1. K2 Pd2 Sn1 [Immm, #71]: ML-r2SCAN+rVV10 predicted electronic band gap 0.00 eV
2. Ag1 Ba8 Cd1 P9 Si2 Zn1 [I-4, #82]: ML-r2SCAN+rVV10 ΔHf -1.02 eV atom⁻¹